Calculated results with some random noise added

approximate HSE06 hybrid DFT run on beta-SiC, C-C pair (CSi–CSi) finished: binding energy (positive if they attract) (C_Si(0) + C_Si(0) → C_Si–C_Si(0)) = 0.47 eV
approximate HSE06 hybrid DFT run on baddeleyite-type HfO2, C-In pair (CO–InHf) finished: binding energy (positive if they attract) (C_O(+1) + In_Hf(-1) → C_O–In_Hf(0)) = 0.53 eV
approximate HSE06 hybrid DFT run on cubic GaAs, N-Si pair (NAs–SiAs) finished: binding energy (positive if they attract) (N_As(0) + Si_As(-1) → N_As–Si_As(-1)) = 0.05 eV
approximate HSE06 hybrid DFT run on hexagonal GaN, Mg-F pair (Mg_Ga–F_i) (remark: Mg_Ga–F_i can rearrange into a lower defect; F_i can rearrange into a lower defect) finished: binding energy (positive if they attract) (Mg_Ga(-1) + F_i(+1) → Mg_Ga–F_i(0)) = 1.19 eV
approximate HSE06 hybrid DFT run on theta-Al2O3, Mg-vacancy pair (MgAl–VO) finished: binding energy (positive if they attract) (Mg_Al(-1) + v_O(+2) → Mg_Al–v_O(+1)) = 1.69 eV
approximate HSE06 hybrid DFT run on wurtzite AlN (space group P6_3mc), Si-N pair (Si_Al–N_i) (remark: the host may rearrange around Si_Al–N_i(-2)) finished: binding energy (positive if they attract) (Si_Al(+1) + N_i(-3) → Si_Al–N_i(-2)) = 1.96 eV